Estimates for ideal, clean interfaces

Pm-3m TbZn(100) on Pbcn W2C(111) by ML-predicted r²SCAN+rVV10 -> work of separation 4.05 J/m²
ScB₂ (101̄1) with an In (001) overlayer by ML-predicted r²SCAN+rVV10 -> work of separation 1.71 J/m²
CrB (111) with a Re (101̄1) overlayer by ML-predicted r²SCAN+rVV10 -> work of separation 5.56 J/m²
HgF₂ (100) with a tetragonal YSi₂ (103) overlayer by ML-predicted r²SCAN+rVV10 (remark: this method failed a lab check: work of separation) -> work of separation 2.81 J/m²
P-3m1 CaMg2As2(0001) on F-43m InP(111)A by ML-predicted r²SCAN+rVV10 -> work of separation 1.13 J/m²
NiAl (110)–Li₂O (111) (antifluorite type) interface by ML-predicted r²SCAN+rVV10 (remark: this method failed a lab check: a work of adhesion's change between two substrates) -> work of separation 0.62 J/m²
ScRh₃ (110) with a Zr₃O (101̄1) overlayer by ML-predicted r²SCAN+rVV10 -> work of separation 4.82 J/m²
PbBr₂ (001) with an Ag (100) overlayer by ML-predicted r²SCAN+rVV10 (remark: this method failed a lab check: work of separation) -> work of separation 0.57 J/m²